Machine-learning estimates, not calculations

Q: What does estimated r²SCAN+rVV10 give for a rhombohedral CuAlO2(01-12)/SrSnO3(010) stack?
A: The W_sep is 2 J/m².

Task: estimate the estimated r²SCAN+rVV10 result for Pm-3m Pd3Sn(110) on F-43m GaAs(110) (remark: this method failed a lab check: work of separation).
Answer: W_sep 1.91 J/m²

Q: What does estimated r²SCAN+rVV10 give for Pnma Cr3C2(101) on P63/mmc PtSb(10-10)?
A: The W_sep is 2.01 J/m².

Q: What does estimated r²SCAN+rVV10 give for a TiN(100)/HfRu(111) stack?
A: The W_sep is 2.63 J/m².

Q: What does estimated r²SCAN+rVV10 give for a Ge(111)/SnSe2(0001) stack?
A: The W_sep is 0.87 J/m².

Q: What does estimated r²SCAN+rVV10 give for a PtAs2(100)/NaBr(100) stack?
A: The W_sep is 0.31 J/m².

Task: estimate the estimated r²SCAN+rVV10 result for a Fe(111)/BeTe(111)B stack (remark: this method failed a lab check: work of separation).
Answer: W_sep 1.74 J/m²

Q: What does estimated r²SCAN+rVV10 give for Cmcm Nb2B3(111) on P-6m2 MoP(10-10)?
A: The W_sep is 2.97 J/m².

Q: What does estimated r²SCAN+rVV10 give for Fm-3m Co2FeAl(100) on Pbam PbZrO3(100) (remark: this method failed a lab check: work of separation)?
A: The W_sep is 1.08 J/m².

Q: What does estimated r²SCAN+rVV10 give for the interface between V(110) and HfN(001) (remark: this method has passed no lab check, and failed one on pairs that react)?
A: The W_sep is 3.63 J/m².

Task: estimate the estimated r²SCAN+rVV10 result for a Cu2SiS3(010)/Mg2Si(110) stack.
Answer: W_sep 0.95 J/m²

Task: estimate the estimated r²SCAN+rVV10 result for a V2AlC(0001)/PbS(111) stack (remark: this method failed a lab check: work of separation).
Answer: W_sep 1.97 J/m²

Q: What does estimated r²SCAN+rVV10 give for a CaI2(0001)/KHoS2(0001) stack?
A: The W_sep is 0.14 J/m².

Q: What does estimated r²SCAN+rVV10 give for a PtCoO2(01-12)/Y2C(0001) stack?
A: The W_sep is 3.98 J/m².

Q: What does estimated r²SCAN+rVV10 give for a Ga3PO7(11-20)/Rb2CaH4(001) stack?
A: The W_sep is 1.38 J/m².

Q: What does estimated r²SCAN+rVV10 give for Pm-3m Fe4N(100) on F-43m GaSb(100) (remark: this method failed a lab check: work of separation)?
A: The W_sep is 2.71 J/m².